According to ML-DFT-r2SCAN, the (22-3) surface of GaAl2P3 (space group Cc) has an IP of 5.82 eV.
At the ML-DFT-r2SCAN level, RuCu3 (space group Cmmm) shows a plasma frequency ω_p of 5.83 eV.
At the ML-r²SCAN+rVV10 level, tsumoite (bismuth monotelluride) shows a shear modulus of 18.9 GPa.
At the ML-r²SCAN+U+rVV10 level, CsWBr6 (space group C2/c) shows an estimated band gap E_g of 0.92 eV.